# Values estimated by a neural network (not calculations)

compound & symmetry & case & functional & remark & result \\
\hline
BaYZr$_3$Os$_2$NbS & No. 129 & - & ML-DFT (r2SCAN) & - & maximum magnetic moment on an individual atom 0.117 μ_B \\
In0.25Al0.75As0.125Sb0.875/In0.1875Al0.8125As0.6875Sb0.3125 on GaSb(110) & - & - & ML-HSE06+SOC & - & estimated bandgap of In$_{0.1875}$Al$_{0.8125}$As$_{0.6875}$Sb$_{0.3125}$ 1.16 eV \\
Zn$_2$CdSiTeSe$_3$ & No. 8 & - & ML-DFT (r2SCAN) & - & ∂E$_g$/∂p 68 meV/GPa \\
Ni$_{15}$Pt$_8$B$_6$ & No. 225 & - & ML-DFT (r2SCAN) & - & magnitude of the spin polarization at the Fermi level 21.1 % \\
Tl$_2$YCuSe$_3$ & No. 194 & - & ML-r2SCAN+rVV10 & - & phonon contribution to the Helmholtz free energy (T = 1000 K) -538 meV/atom \\
SrAl$_4$O$_7$ (110) covered by Mg$_2$Ge (111), coincidence cell 2 & - & - & ML-r2SCAN+rVV10 & - & interface dipole potential 0.78 eV \\
Y$_{12}$Mg$_8$Zn$_3$In$_{10}$Ga$_3$ & No. 123 & - & ML-r2SCAN+rVV10 & - & reflectance (λ = 650 nm) 59.3 % \\
Th2Te5 & Pbcn & W on Th's site & ML-r2SCAN, against HSE06's band edges & - & trap depth of the deepest defect level, relative to the nearest band edge 0.311 eV \\
Zr$_3$Mn$_3$CoO$_{11}$ & No. 8 & - & ML-r2SCAN+U shifted to the HSE06 gap & - & constringence 12.8 \\
Na$_3$P & No. 194 & - & ML-DFT (r2SCAN) & - & r²SCAN energy gap without spin-orbit interaction 0.96 eV \\
Sr(OH)I & No. 62 & I antisite on the O site, under the most favorable growth conditions for the defect & ML-r2SCAN with HSE06 band edges & further charges may be stable & formation energy at the VBM for charge state -1 6.53 eV \\
Ti$_8$Al$_6$V$_2$In$_3$ & No. 123 & - & ML-DFT (r2SCAN) & - & interband contribution to ε$_2$ at 3 eV 15.2 \\
Ba$_2$CaSnSe$_4$ & No. 10 & T/K = 300 & ML-r2SCAN+rVV10 & - & lattice heat diffusivity 1.07 mm²/s \\
CdSb2F12 & P-1 & - & ML-r2SCAN+rVV10 and r2SCAN & - & total integrated IR intensity 2772 km/mol \\
Cu$_4$Si$_3$Hg$_2$O$_{12}$ & No. 70 & - & ML-DFT (r2SCAN) & - & ionic contribution to the dielectric constant 5.6 \\
R-3c FeBO3(0001) on I41/a BaMoO4(001) & - & - & ML-r2SCAN+rVV10 with HSE06 band edges & - & CBO (FeBO$_3$ − BaMoO$_4$) -1.70 eV \\